| crystal | symmetry | functional | efficiency of an ideal solar cell 0.5 μm thick by direct absorption [%] |
|---|---|---|---|
| LaScTeO6 | P-31c | ML-r²SCAN shifted to the HSE06 gap | 0.0 |